Estimated by a model fitted to DFT

compound & theory & remark & work per unit area to separate the interface into two free surfaces [J/m^2] \\
\hline
Ba$_{2}$BiSbO$_{6}$(10-14) with a cubic C(110) overlayer & surrogate r²SCAN+rVV10 & - & 2 \\
Im-3m V(110) on I4/mcm Ir3Si(110) & surrogate r²SCAN+rVV10 & - & 6.6 \\
SrO$_{2}$(001) with a TaSb$_{2}$(20-1) overlayer & surrogate r²SCAN+rVV10 & this method failed a lab check: work of separation & 0.5 \\
LaCu$_{2}$(10-11) with a Ta$_{2}$Te$_{3}$(20-1) overlayer & surrogate r²SCAN+rVV10 & - & 1.2 \\